Estimates for ideal, clean interfaces

Q: What does ML-r2SCAN+rVV10 give for orthorhombic potassium cuprate(III) (010) covered by hexagonal cadmium sulfide (10-10)?
A: The separation work is 0.21 J m⁻².